Estimates, from a fitted model

Columns: ML-estimated fundamental gap [eV]; ML-estimated atomic volume [Å³]; ML-estimated Debye temperature [K]; ML-estimated bulk modulus [GPa]; ML-estimated thermal conductivity [W/(cm K)]
Li2ZrTe0.9Se0.1O6: 3.93 10.66 580 127 0.0404
GdV2IO9: 2.77 14.19 319 66 0.0158
monoclinic K2Gd2Sb2S7.2Se1.8 (C2/m): 1.89 26.5 208 29.1 0.0093
Zn0.3Mn2.7Se4: 1.16 21.5 230 55 0.0171
Li0.5Zn0.18Ga0.5Ge1.82N3: 3.46 11.67 584 144 0.118
HgLi2N4O12: 3.76 12.10 241 23.0 0.0111
SmBiSSeO: 0.58 22.4 217 68 0.0123
trigonal SnSiTe3 (P-31m): 0.61 31.1 149 28.5 0.0224
CuBi0.9Pb0.1SO: 1.02 16.50 265 86 0.0080
Na4Ru2I10O: 0.94 34.2 119 14.9 0.0053
CsBi3O5: 2.69 20.1 180 29.8 0.0101
TiNb2Mo3O16: 2.76 15.26 367 56 0.0207
Sr2La0.96Y0.04NbO6: 4.02 14.83 403 126 0.0168
Na2LiVO4: 3.72 12.65 452 48.9 0.0232
Ba2SmTa0.95V0.05O6: 4.04 15.54 383 146 0.0225
CsW3I0.2Br2.8Cl4: 2.66 29.5 113 13.9 0.0082
Al2CuSe4: 1.75 22.8 248 49.5 0.0237
Cs6Sc2ZnS7: 3.40 32.9 172 22.1 0.0065
Na3Ga3Ge7O20: 5.05 11.47 500 105 0.0487
BaGa2GeSe0.05S5.95: 3.30 23.4 273 42.3 0.0090
Te0.6As2Se2.4: 1.14 25.3 193 29.7 0.0090
NaYbFe2P2Se8: 1.19 24.3 192 32.4 0.0142
hexagonal Be0.31Zn0.69O (P6_3mc): 4.26 10.22 539 158 0.161
BaGa2O4: 4.99 15.55 356 82 0.0367